Surrogate-model predictions

Calculations on Mg(0001) bonded to TaN-terminated TaN(10−11) (tungsten carbide structure) with ML-predicted r²SCAN+rVV10 (remark: this method has passed no lab check, and failed one on pairs that react) yield a work of separation of 2.47 J/m².
With ML-predicted r²SCAN+rVV10, we obtain for Fm-3m Pb(111) on top of Pm-3m AuZn(100) a work of separation of 1.67 J/m².
Calculations on Pm-3m BaSnO3(100) on top of R-3m CuFeO2(01-12) with ML-predicted r²SCAN+rVV10 yield a work of separation of 2.07 J/m².
With ML-predicted r²SCAN+rVV10, we obtain for P63/mmc NiAs(10-11) on R-3m Ti8C5(01-15) a work of separation of 3.52 J/m².
With ML-predicted r²SCAN+rVV10, we obtain for Pm-3m ZrRu(111) on top of Pnma Sb2Se3(100) (remark: this method failed a lab check: work of separation) a work of separation of 2.82 J/m².
With ML-predicted r²SCAN+rVV10, we obtain for P21212 Pd7Se4(110) on R-3m B6P(01-12) (remark: this method failed a lab check: work of separation) a work of separation of 3.2 J/m².
Calculations on I4_1md NbP(101) on top of Cmcm Ta3N5(001) with ML-predicted r²SCAN+rVV10 (remark: this method failed a lab check: work of separation) yield a work of separation of 2.14 J/m².
Calculations on Pnma Ni2Si(100) on R-3m RbDyO2(10-14) with ML-predicted r²SCAN+rVV10 (remark: this method failed a lab check: work of separation) yield a work of separation of 1.61 J/m².
Calculations on Pm-3m HfRu(100) on top of Pnma SrHfO3(001) with ML-predicted r²SCAN+rVV10 (remark: this method failed a lab check: work of separation) yield a work of separation of 2.47 J/m².
Calculations on Im-3m V(111) on top of P4/nmm LiOH(001) with ML-predicted r²SCAN+rVV10 (remark: this method failed a lab check: work of separation) yield a work of separation of 1.15 J/m².
Calculations on Pm-3m Ba3SnO(110) on top of P4mm PbTiO3(100) with ML-predicted r²SCAN+rVV10 (remark: this method failed a lab check: work of separation) yield a work of separation of 1 J/m².
With ML-predicted r²SCAN+rVV10, we obtain for P4/mmm CoPt(100) on Ama2 Sr2GeSe4(100) (remark: this method failed a lab check: work of separation) a work of separation of 1.6 J/m².
With ML-predicted r²SCAN+rVV10, we obtain for I4/mcm Ta2Si(112) on top of R-3m Bi2GeTe4(0001) (remark: this method failed a lab check: work of separation) a work of separation of 2 J/m².
With ML-predicted r²SCAN+rVV10, we obtain for P6_3/mmc Ti(10-11) on top of I4_1/a SrZnF4(112) (remark: this method failed a lab check: work of separation) a work of separation of 2.24 J/m².
Calculations on Fd-3m PrPt2(100) on Fm-3m HgPo(100) with ML-predicted r²SCAN+rVV10 yield a work of separation of 2.02 J/m².
Calculations on Pbam Ti9Se2(010) on top of P-42_1m BaS3(001) with ML-predicted r²SCAN+rVV10 (remark: this method failed a lab check: work of separation) yield a work of separation of 2.49 J/m².
Calculations on Pnnm CuSe2(101) on top of P-3m1 SnS2(0001) with ML-predicted r²SCAN+rVV10 (remark: this method failed a lab check: work of separation) yield a work of separation of 0.24 J/m².
With ML-predicted r²SCAN+rVV10, we obtain for P6_3/mmc Ti2AlN(0001) on top of Pm-3m VRh3(110) a work of separation of 5.46 J/m².
With ML-predicted r²SCAN+rVV10, we obtain for P6_3/mmc BaAgP(0001) on top of R-3c Fe2O3(0001) a work of separation of 1.67 J/m².
Calculations on Fm-3m VN(100) on top of F-43m CdS(110) with ML-predicted r²SCAN+rVV10 (remark: this method failed a lab check: work of separation) yield a work of separation of 0.65 J/m².
Calculations on F-43m GaP(111)A on top of P6_3/m Si3N4(0001) with ML-predicted r²SCAN+rVV10 yield a work of separation of 2.27 J/m².
Calculations on C2/m CoGe(110) on P63/mmc Mg(0001) with ML-predicted r²SCAN+rVV10 yield a work of separation of 2.12 J/m².
With ML-predicted r²SCAN+rVV10, we obtain for I-42d ZnSnAs2(110) on top of P-43n Ag3PO4(110) a work of separation of 1.05 J/m².
With ML-predicted r²SCAN+rVV10, we obtain for C2/c LiTa3O8(110) on top of P-31m CdAs2O6(10-10) a work of separation of 0.83 J/m².